Estimated by a model fitted to DFT

formula & method & remark & ideal work of separation [J m-2] \\
\hline
Mn$_{2}$Au(103) [I4/mmm]/Ru$_{4}$Si$_{3}$(001) [Pnma] junction & ML-predicted r2SCAN+rVV10 & - & 3.45 \\
Cu(111) on TiO2(001) (anatase structure) & ML-predicted r2SCAN+rVV10 & this method failed a lab check: a work of adhesion's change between two substrates & 1.07 \\
Co(0001) [P6$_{3}$/mmc]/SrAu$_{2}$O$_{4}$(112) [I4$_{1}$/a] junction & ML-predicted r2SCAN+rVV10 & this method failed a lab check: work of separation & 2.85 \\
Pnnm NiSb2(010) on I41md NbP(103) & ML-predicted r2SCAN+rVV10 & - & 1.29 \\
YP(100) [Fm-3m]/TaN(11-20) [P-62m] junction & ML-predicted r2SCAN+rVV10 & - & 1.15 \\
MoO$_{2}$(100) [P4$_{2}$/mnm]/NbIr$_{3}$(111) [Pm-3m] junction & ML-predicted r2SCAN+rVV10 & - & 2.65 \\
Pmmn TaNi3(010) on Pmmn RuB2(100) & ML-predicted r2SCAN+rVV10 & - & 5.3 \\
HoHg(110) [Pm-3m]/Ca$_{3}$SiO(100) [Pnma] junction & ML-predicted r2SCAN+rVV10 & this method failed a lab check: work of separation & 1.48 \\
FeRh(110) [Pm-3m]/SrSn(001) [Cmcm] junction & ML-predicted r2SCAN+rVV10 & - & 1.93 \\
Pd$_{16}$S$_{7}$(110) [I-43m]/Cu(111) [Fm-3m] junction & ML-predicted r2SCAN+rVV10 & - & 2.71 \\
Li(100) [Im-3m]/Ca$_{3}$SnO(100) [Pm-3m] junction & ML-predicted r2SCAN+rVV10 & this method failed a lab check: work of separation & 0.89 \\
CrB(010) [Cmcm]/BaPd(010) [Cmcm] junction & ML-predicted r2SCAN+rVV10 & - & 1.56 \\
Fm-3m AgBr(100) on I4/m Ba2CaWO6(110) & ML-predicted r2SCAN+rVV10 & - & 0.94 \\
V$_{3}$Sb(110) [Pm-3n]/AlInAs$_{2}$(112) [P-4m2] [zincblende (110)] junction & ML-predicted r2SCAN+rVV10 & this method failed a lab check: work of separation & 3.35 \\
RuAl(100) [Pm-3m]/MgTe$_{2}$O$_{5}$(010) [Pbcn] junction & ML-predicted r2SCAN+rVV10 & this method failed a lab check: work of separation & 1.69 \\
Pnma YFeO3(110) on Fm-3m K2S(111) & ML-predicted r2SCAN+rVV10 & - & 1.22 \\
Pm-3m TiIr3(100) on Pm-3m TmMg(100) & ML-predicted r2SCAN+rVV10 & - & 4.73 \\
Fm-3m Th(111) on Pm-3m Ti3AlC(100) & ML-predicted r2SCAN+rVV10 & - & 2.77 \\
P6/mmm TiB2(0001) on R-3 ZnTiO3(0001) & ML-predicted r2SCAN+rVV10 & this method failed a lab check: work of separation & 3.24 \\
Yb(111) [Fm-3m]/PtSi(011) [Pnma] junction & ML-predicted r2SCAN+rVV10 & - & 2.88 \\
P-3m1 Ta2C(10-10) on P-3m1 Sc2C(0001) & ML-predicted r2SCAN+rVV10 & - & 4.38 \\
I4/mmm TiGa3(101) on Pmn21 AgCu2PS4(010) & ML-predicted r2SCAN+rVV10 & this method failed a lab check: work of separation & 1.42 \\
TiAl$_{3}$(101) [I4/mmm]/AlN(11-20) [P6$_{3}$mc] junction & ML-predicted r2SCAN+rVV10 & this method failed a lab check: work of separation & 2.55 \\
P-6m2 TaN(10-10) on Im-3m Li(110) & ML-predicted r2SCAN+rVV10 & - & 2.12 \\